Surrogate-model predictions for known or invented materials.

- BaLu2O4 (Pnma): ML-HSE06 predicted band gap 4.7 eV
- Ca2LaTa3O11 (Immm), neutral O vacancy, O-rich: ML-r2SCAN ΔE_f 6.2 eV
- Nb3Co (P4/mmm): ML-r2SCAN E_form 0.0 eV atom⁻¹
- Sc₁₁HIO₄₇ (P1): ML-optB86b-vdW E_form -1.7 eV atom⁻¹
- Hf₂CuAl₃(112̄0) surface (R3̄m): ML-r2SCAN work function φ 4.3 eV
- hafnium (Hf) (P6₃/mmc), dilute Ti solute: ML-r2SCAN enthalpy of dissolution of the solute from its elemental form 0.2 eV
- In0.0625Al0.5625Ga0.375N/AlN on GaN(10−10): ML-HSE06+SOC (remark: this method failed a lab check) valence band offset E_v(first layer) − E_v(second layer) 0.3 eV
- GdVO₄(110) grown on Li₂AgSb(100), coincidence cell 3: ML-r²SCAN+rVV10 (remark: this method failed a lab check) work of separation W_sep 0.9 J m-2
- PdCoO₂(011̄2) deposited on LaSb₅O₁₂(101̄4): ML-r²SCAN+rVV10 with HSE06 band edges (remark: this method failed a lab check) barrier height Φ_Bn 2.0 eV
- amorphous Ge46As7Te47: ML-r²SCAN with HSE06's shift (remark: a learned potential made the glass; this method failed a lab check) predicted Tauc optical gap 0.4 eV
- monolayer SnSe on Os(0001): ML-r²SCAN+rVV10 with HSE06 band edges (remark: this method failed a lab check) barrier height Φ_Bn 0.7 eV
- La8CuAg2 (Fmm2): ML-r2SCAN Drude plasma energy ħΩ_p 2.2 eV
- Sr₃IrC₄ (C2/m): ML-r2SCAN E_form -0.2 eV atom⁻¹
- NbCoTe₂ homobilayer: ML-r²SCAN+rVV10 (remark: this method failed a lab check) ideal work of separation 0.37 J m-2
- Sc₃WO₆ (R3̄): ML-HSE06 electronic part of the relative permittivity (ε_el) 4.7
- Cs₁₂Cu₅V₆O₂₄ (P1̄): ML-r²SCAN+U predicted band gap 1.1 eV
- amorphous Sb96Ca4 oxide: ML-HSE06 (remark: a learned potential made the glass) predicted bandgap energy with band tails included 3.4 eV
- BeNb₂Cu₃O₉ (P1̄): ML-r²SCAN+U, with HSE06's ε∞ static relative permittivity 18
- KNbO₃–Sr₀.₅Pb₀.₅Hf₀.₅Ti₀.₅O₃ heterointerface (substrate: LaScO₃(001)): an ML model of a dielectric-dependent hybrid+SOC (remark: this method failed a lab check) conduction band offset E_c(second layer) − E_c(first layer) 1.3 eV
- I-4 ZnIn2Se4(100) on Cmcm CaPtO3(110): ML-r²SCAN+rVV10 (remark: this method failed a lab check) work of separation W_sep 1.3 J m-2
- K₆Na₂Ti₄S₉O₃ (Cm), Np incorporated on the Na sublattice: ML-HSE06 (remark: further charges may be stable) E(+1/0) - E_VBM 2.6 eV
- tristrontium tungstate (Sr₃WO₆) (Cmce): ML-r2SCAN clamped-ion permittivity ε_∞ computed with the r2SCAN functional 3.8
- InₓAl₁₋ₓAs (x = 0.625)–AlP₁₋ₓSbₓ (x = 0.4375) heterointerface (substrate: In₀.₈₁₂₅Al₀.₁₈₇₅P(001)): ML-HSE06+SOC (remark: this method failed a lab check) valence band offset E_v(first layer) − E_v(second layer) 0.0 eV
- Sr3MgGe2O8 (C2/c): ML-r2SCAN predicted band gap 4.6 eV